Surrogate-model predictions

{"compound": "cubic CdS(100)/rhombohedral NaInSe2(10-14)", "method": "surrogate r²SCAN+rVV10", "ideal work of separation (W_sep) [J m⁻²]": 0.65}